Surrogate-model predictions

{"formula": "WC-type MoP (10-11) on top of cubic ScPdSb (110)", "xc": "estimated r2SCAN+rVV10", "remark": "this method failed a lab check: work of separation", "work of separation [J m⁻²]": 2.6}